Estimated by a model fitted to DFT

CoSn(10-10) (P6/mmm) on top of CoSi2(111) (Fm-3m) was studied in surrogate r2SCAN+rVV10, where its ideal work of separation equals 2.7 J m-2.
PtTe2(0001) (P-3m1) on top of W2C(101) (Pbcn) was studied in surrogate r2SCAN+rVV10, where its ideal work of separation equals 2.2 J m-2.
CdSe(10-10) (P63mc) on top of AlTaO4(010) (Pbcn) was studied in surrogate r2SCAN+rVV10, where its ideal work of separation equals 0.6 J m-2.
Within surrogate r2SCAN+rVV10, Pnnm PtGe2(110) on Fm-3m BaF2(110) (remark: this method failed a lab check: work of separation) is found to have an ideal work of separation of 0.4 J m-2.
AlNbO4(20-1) (C2/m) on top of MoO3(100) (Pnma) was studied in surrogate r2SCAN+rVV10, where its ideal work of separation equals 0.4 J m-2.
Within surrogate r2SCAN+rVV10, Ba(110) on BaF2(111) (fluorite structure) (remark: this method failed a lab check: a work of adhesion's change between two substrates) is found to have an ideal work of separation of 0.4 J m-2.
Within surrogate r2SCAN+rVV10, Pm-3m YAg(110) on Fm-3m SrF2(111) (remark: this method failed a lab check: work of separation) is found to have an ideal work of separation of 0.9 J m-2.
Within surrogate r2SCAN+rVV10, LaCu2(10-11) (P6/mmm) on top of TaC(100) (Fm-3m) is found to have an ideal work of separation of 2.1 J m-2.
Within surrogate r2SCAN+rVV10, Cmcm NbB(001) on R-3c GaF3(0001) (remark: this method failed a lab check: work of separation) is found to have an ideal work of separation of 2.5 J m-2.
Within surrogate r2SCAN+rVV10, CaAg(111) (Cmcm) on top of CdAs2(110) (I4122) (remark: this method failed a lab check: work of separation) is found to have an ideal work of separation of 1.6 J m-2.
Within surrogate r2SCAN+rVV10, Fm-3m Ca(110) on Pnnm PtGe2(010) is found to have an ideal work of separation of 2.6 J m-2.
Within surrogate r2SCAN+rVV10, NbN(10-10) (P-6m2) on top of FeB(110) (Pnma) is found to have an ideal work of separation of 2.6 J m-2.